Values estimated by a neural network for known or invented materials (not calculations).

1. Ba₆Sc₉Co₃Ge₂O₂₀ in P-1, triclinic: ML-r²SCAN binding energy of the electron polaron 135 meV
2. Ag₂CdSiSe₂S₂ in Pc, monoclinic: ML-r2SCAN+rVV10 and r2SCAN binding energy of the electron polaron 14 meV
3. Ba₃TiSe₅ in I4/mcm, tetragonal: ML-r2SCAN+rVV10 and r2SCAN binding energy of the electron polaron 76 meV
4. TlAlSeTe2 in Cmc21: ML-r2SCAN+rVV10 and r2SCAN binding energy of the electron polaron 16 meV
5. Bi₂SnO₅ in P2₁/c, monoclinic: ML-r²SCAN binding energy of the electron polaron 137 meV
6. Li₂Gd₂Ge₃S₁₀ in I4/mmm, tetragonal: ML-r²SCAN binding energy of the electron polaron 81 meV
7. Ag₂FeSiSe₄ in Pmn2₁, orthorhombic: ML-r²SCAN binding energy of the electron polaron 33 meV
8. RaZn₂(PO₄)₂ in I-42m, tetragonal: ML-r²SCAN binding energy of the electron polaron 140 meV
9. SrGeSi₃O₉ in P-6c2, hexagonal: ML-r²SCAN binding energy of the electron polaron 171 meV
10. W₄SeS₇ in P6₃mc, hexagonal: ML-r²SCAN binding energy of the electron polaron 1 meV
11. Mg₂HgSnS₄ in I-4, tetragonal: ML-r²SCAN binding energy of the electron polaron 43 meV
12. BaPa₆AgPPb₆O₂₅ in Cmcm, orthorhombic: ML-r²SCAN binding energy of the electron polaron 224 meV